ML-r²SCAN gives Ag₂YGdSe₃S (space group P-1) a c-axis hole effective mass of 0.73 m₀.
ML-r2SCAN+U predicts that BaBiMnVO6 (space group P2/m) has a c-axis hole effective mass of 10.0 m₀.
ML-r²SCAN gives La₂MgO₄ (space group Pnma) a c-axis hole effective mass of 3.6 m₀.
ML-r²SCAN predicts that ordered Rb₀.₆Na₀.₄O (space group Pnma) has a c-axis hole effective mass of 10.0 m₀.